Machine-learning estimates, not calculations

1. ScGe(010) on top of ferroelectric orthorhombic ZrO2(110): surrogate r2SCAN+rVV10 (remark: this method failed a lab check: work of separation) work of separation 2.07 J/m²
2. Co2MnSi(111) on top of FeNi3(100): surrogate r2SCAN+rVV10 work of separation 4.64 J/m²
3. Ga(100) on top of Bi2O2Se(101): surrogate r2SCAN+rVV10 (remark: this method failed a lab check: work of separation) work of separation 0.71 J/m²
4. BaAg2(011) on top of PtCoO2(01-12): surrogate r2SCAN+rVV10 work of separation 1.63 J/m²
5. P63/mmc MnAs(10-10) on Pna21 CdP2(100): surrogate r2SCAN+rVV10 (remark: this method failed a lab check: work of separation) work of separation 0.69 J/m²
6. WSi2(001) on top of Mo3Al2C(100): surrogate r2SCAN+rVV10 work of separation 4.03 J/m²
7. NiB(010) on top of VTc(111): surrogate r2SCAN+rVV10 work of separation 4.4 J/m²
8. Zr(0001) deposited on RuO2(100): surrogate r2SCAN+rVV10 (remark: this method has passed no lab check, and failed one on pairs that react) work of separation 5.8 J/m²
9. FeNi3(111) on top of ZrIr3(111): surrogate r2SCAN+rVV10 work of separation 4.55 J/m²
10. Ag3Sn(001) on top of Ta(100): surrogate r2SCAN+rVV10 work of separation 3.07 J/m²
11. Fm-3m Ag(111) on I-4 Cu2ZnSnSe4(100): surrogate r2SCAN+rVV10 (remark: this method failed a lab check: work of separation) work of separation 1.09 J/m²
12. Nb(100) on top of LaMg3(100): surrogate r2SCAN+rVV10 work of separation 2.69 J/m²
13. BaHCl(001) on top of PtS(001): surrogate r2SCAN+rVV10 work of separation 0.27 J/m²
14. P63/mmc Co(0001) on P-6m2 WC(10-10): surrogate r2SCAN+rVV10 work of separation 4.95 J/m²
15. NiAl(110) deposited on GaN(10−10): surrogate r2SCAN+rVV10 (remark: this method failed its lab check) work of separation 1.88 J/m²
16. NbSe3(001) on top of Ge2As2Te5(0001): surrogate r2SCAN+rVV10 (remark: this method failed a lab check: work of separation) work of separation 0.32 J/m²
17. LaRh(001) on top of HoS(100): surrogate r2SCAN+rVV10 work of separation 1.49 J/m²
18. Pm-3m Ca3SnO(100) on I4/mmm Sr4P2O(001): surrogate r2SCAN+rVV10 work of separation 0.83 J/m²
19. Im-3m Mo(110) on Pm-3n Nb3Au(110): surrogate r2SCAN+rVV10 work of separation 4.92 J/m²
20. Ag(001) deposited on YB-terminated YB2(11−21): surrogate r2SCAN+rVV10 (remark: this method has passed no lab check, and failed one on pairs that react) work of separation 1.94 J/m²
21. CaS(100) on top of CuPN2(101): surrogate r2SCAN+rVV10 work of separation 1.29 J/m²
22. P63/mmc Sr(0001) on P63/mmc K3P(10-10): surrogate r2SCAN+rVV10 (remark: this method failed a lab check: work of separation) work of separation 0.33 J/m²
23. Cmcm Pd3S(111) on Cmcm NbB(001): surrogate r2SCAN+rVV10 work of separation 3.95 J/m²
24. Cmcm TaB(010) on Pm-3m TbZn(100): surrogate r2SCAN+rVV10 work of separation 4.05 J/m²